NiSn₃(PO₄)₄ (Pm, monoclinic), phosphorus-on-nickel antisite, in the growth that favours it most | ML-r²SCAN with HSE06 band edges (remark: further charges may be stable) | energy of defect formation with the Fermi level at the gap centre 2.87 eV
Zr₂N₂Se (P6₃/mmc, hexagonal), lanthanum on the zirconium site, in the growth that favours it most | ML-r²SCAN with HSE06 band edges (remark: further charges may be stable) | energy of defect formation with the Fermi level at the gap centre 1.74 eV